Surrogate-model predictions

I4/mcm Cr5B3(112) on 6H SiC(10-10); surrogate r2SCAN+rVV10 (remark: this method failed a lab check: work of separation); work of separation: 3.71 J/m²
Fm-3m LiH(100) on I-42d AgGaTe2(103); surrogate r2SCAN+rVV10; work of separation: 0.38 J/m²